{"compound": "HgCdS (Hg content 43.75%)/In0.375Al0.625As0.6875Sb0.3125, strained to InP (001)", "method": "ML-HSE06 with spin–orbit coupling", "remark": "this method failed a lab check", "valence-band offset (Hg0.4375Cd0.5625S minus In0.375Al0.625As0.6875Sb0.3125) [eV]": -1.11}
{"compound": "InGaAs (In content 68.75%)/ZnCdTe (Zn content 93.75%), strained to In0.5Al0.5As (001)", "method": "ML-HSE06 with spin–orbit coupling", "remark": "this method failed a lab check", "valence-band offset (In0.6875Ga0.3125As minus Zn0.9375Cd0.0625Te) [eV]": -0.09}
{"compound": "Si0.625Ge0.34375Sn0.03125/Si, strained to Si (110)", "method": "ML-HSE06 with spin–orbit coupling", "remark": "this method failed a lab check", "valence-band offset (Si0.625Ge0.34375Sn0.03125 minus Si) [eV]": 0.49}
{"compound": "Ge/Si0.9375Sn0.0625 on GaAs(110)", "method": "ML-HSE06 with spin–orbit coupling", "remark": "this method failed a lab check", "valence-band offset (Ge minus Si0.9375Sn0.0625) [eV]": 0.50}
{"compound": "InGaAs (In content 43.75%)/In0.25Al0.75P0.625Sb0.375, strained to InP (001)", "method": "ML-HSE06 with spin–orbit coupling", "remark": "this method failed a lab check", "valence-band offset (In0.4375Ga0.5625As minus In0.25Al0.75P0.625Sb0.375) [eV]": 0.08}
{"compound": "In0.9375Al0.0625As0.875Sb0.125/CdSe, strained to GaSb (001)", "method": "ML-HSE06 with spin–orbit coupling", "remark": "this method failed a lab check", "valence-band offset (In0.9375Al0.0625As0.875Sb0.125 minus CdSe) [eV]": 0.90}
{"compound": "In0.1875Al0.625Ga0.1875As/Al0.25Ga0.75P0.5Sb0.5, strained to Si (001)", "method": "ML-HSE06 with spin–orbit coupling", "remark": "this method failed a lab check", "valence-band offset (In0.1875Al0.625Ga0.1875As minus Al0.25Ga0.75P0.5Sb0.5) [eV]": -0.60}
{"compound": "In0.25Al0.125Ga0.625As/ZnCdSe (Zn content 81.25%), strained to Ge (110)", "method": "ML-HSE06 with spin–orbit coupling", "remark": "this method failed a lab check", "valence-band offset (In0.25Al0.125Ga0.625As minus Zn0.8125Cd0.1875Se) [eV]": 0.93}